Formula  Symmetry  Theory  Result
Cs6HgCl8  Fm-3m  ML-DFT (r2SCAN)  r2SCAN-calculated gap in the absence of spin-orbit effects 3.36 eV
ZnxCd1−xSe (x = 0.4375)/AlAs1−xSbx (x = 0.4375) interface, strained to InP (001)  -  ML-HSE06 with spin–orbit coupling  predicted band gap Eg of Zn0.4375Cd0.5625Se 1.67 eV